| formula | symmetry | theory | remark | top zone-centre optical mode [cm⁻¹] |
|---|---|---|---|---|
| Sr$_4$AuTaO$_8$ | Cmmm | ML-r²SCAN+U | without LO-TO splitting | 817 |
| YNb$_3$(PO$_4$)$_6$ | R3 | ML-DFT-r2SCAN | without LO-TO splitting | 1270 |
| Mg2CrO4 | C2/c | ML-r²SCAN+U | without LO-TO splitting | 707 |
| Sc$_7$In$_{24}$SbS$_{48}$ | R3 | ML-DFT-r2SCAN | without LO-TO splitting | 356 |
| MgAl$_6$Ni$_2$O$_{12}$ | P$\bar{1}$ | ML-DFT-r2SCAN | without LO-TO splitting | 778 |
| Al$_2$SeS$_2$ | I4$_1$md | ML-r²SCAN+rVV10 | without LO-TO splitting | 511 |
| Ca$_2$In$_5$BiTe$_8$S$_3$ | P$\bar{1}$ | ML-r²SCAN+rVV10 | without LO-TO splitting | 317 |
| Ba3FeSb2O9 | P-3m1 | ML-r²SCAN+U | without LO-TO splitting | 688 |
| Ta$_2$Hg | I4/mmm | ML-DFT-r2SCAN | without LO-TO splitting | 193 |
| cadmium orthosilicate (Cd$_2$SiO$_4$) | Imma | ML-DFT-r2SCAN | without LO-TO splitting | 930 |
| HfMg$_{32}$CdS$_{30}$N$_4$ | P$\bar{3}$ | ML-DFT-r2SCAN | without LO-TO splitting | 601 |
| LiMnVO$_4$ | Cmcm | ML-r²SCAN+U | without LO-TO splitting | 876 |
| Na$_2$SbAsO$_6$ | C2/m | ML-r²SCAN+U | without LO-TO splitting | 788 |
| Tl3Sc2US6 | C2/m | ML-r²SCANh | without LO-TO splitting | 314 |
| ordered La$_2$Si$_{0.5}$Ge$_{0.5}$CO$_7$ | P$\bar{1}$ | ML-DFT-r2SCAN | without LO-TO splitting | 1509 |
| K$_3$SiSe$_3$ | C2/m | ML-r²SCAN+rVV10 | without LO-TO splitting | 475 |
| ZnPSiO$_5$ | P$\bar{1}$ | ML-r²SCAN+U | without LO-TO splitting | 1236 |
| ordered Ca$_3$Sb$_{1.5}$As$_{0.5}$ | P2$_1$/c | ML-r²SCAN+rVV10 | without LO-TO splitting | 251 |
| Li3CuGeAs7 | P63 | ML-r²SCAN+rVV10 | without LO-TO splitting | 339 |
| CaAl$_2$C$_2$ | P3m1 | ML-DFT-r2SCAN | without LO-TO splitting | 680 |
| Ca$_2$Hf$_3$O$_8$ | C2/m | ML-r²SCAN0 | without LO-TO splitting | 691 |
| Nd$_5$Sb$_4$ | I4/m | ML-DFT-r2SCAN | without LO-TO splitting | 145 |
| Sr2DySbO6 | Fm-3m | ML-DFT-r2SCAN | without LO-TO splitting | 807 |
| CuBe$_4$O$_5$ | Ama2 | ML-PBEsol+U | without LO-TO splitting | 902 |
| ordered CaW$_{0.5}$Mo$_{0.5}$O$_4$ | I$\bar{4}$ | ML-DFT-r2SCAN | without LO-TO splitting | 944 |
| CuSiAsS | R3m | ML-r²SCANh | without LO-TO splitting | 523 |
| Fe$_2$GeW$_4$S$_{13}$ | Pnma | ML-DFT-r2SCAN | without LO-TO splitting | 442 |
| CaCd$_3$O$_4$ | Pmn2$_1$ | ML-DFT-r2SCAN | without LO-TO splitting | 503 |
| ordered Sr$_{0.25}$Ca$_{0.75}$CoF$_4$ | I4/mcm | ML-r²SCAN+U | without LO-TO splitting | 481 |
| Al$_{72}$O$_{71}$N$_{24}$S | Cm | ML-DFT-r2SCAN | without LO-TO splitting | 976 |
| InNbS$_3$ | P$\bar{3}$1m | ML-r²SCAN+rVV10 | without LO-TO splitting | 363 |
| CaLaYSb$_4$ | P1 | ML-r²SCAN+rVV10 | without LO-TO splitting | 193 |